A fitted model's guesses for real and hypothetical materials

Crystal; Symmetry; System; Method; Result
KSr4SiS4; Pban; at 300 K; ML-r2SCAN+rVV10; lattice thermal conductivity κ_pure of isotopically pure material 3.4 W m⁻¹ K⁻¹
Hg1 Mg2 S4 Sr1; I-42m; -; ML-r²SCAN; κL (avg., isotopically pure, 300 K, r2SCAN-BTE) 1.66 W m⁻¹ K⁻¹
RhSnTaO6; P42nm; at 300 K; ML-r²SCAN; lattice thermal conductivity κ_pure of isotopically pure material 19.6 W m⁻¹ K⁻¹
O5 Si1 W1; P4/n; T = 300 K; ML-r2SCAN+U; lattice thermal conductivity κ_pure of isotopically pure material 10.0 W m⁻¹ K⁻¹